Properties predicted by machine learning for known or invented materials.

ML-r²SCAN+rVV10 with HSE06 band edges run on monolayer tin monoxide/dicalcium nitride (remark: this method failed a lab check) finished: electron Schottky barrier = 1.60 eV
ML-r²SCAN with HSE06's shift run on a-Sb19Ga26Te55 (remark: a learned potential made the glass; this method failed a lab check) finished: predicted E_g (Tauc) = 0.81 eV
an ML model of a dielectric-dependent hybrid+SOC run on PbTi0.5Zr0.5O3/lanthanum scandate heterojunction, (001) orientation, at the in-plane lattice constant of LaScO3 (remark: this method failed a lab check) finished: conduction band offset of the second layer with respect to the first layer = 2.11 eV
ML-r²SCAN+rVV10 with HSE06 band edges run on rhombohedral RbPrSe2(10-14)/trigonal hafnium disulfide (0001) heterostructure, fit 2 (remark: 4f levels left out) finished: valence band offset of the film with respect to the substrate = 1.40 eV